Machine-learning estimates, not calculations

estimated HSE06 gives In on Hf's site next to interstitial O in monoclinic HfO2 in P21/c an E_bind (positive means attraction) for EF = Ev + Eg/2 of -0.25 eV.
ML-estimated HSE06 predicts that a bismuth–palladium defect pair (Bi_Si–Pd_Si) in c-Si has an E_bind (positive means attraction) for EF = Ev + Eg/2 of 0.28 eV.
surrogate HSE06 predicts that a beryllium–hydrogen defect pair (Be_Al–Hᵢ) in θ-Al₂O₃ in C2/m, #12 has an E_bind (positive means attraction) for Be_Al (q = -1) + Hᵢ (q = -1) ⇌ (Be_Al–Hᵢ) (q = -2) of -0.54 eV.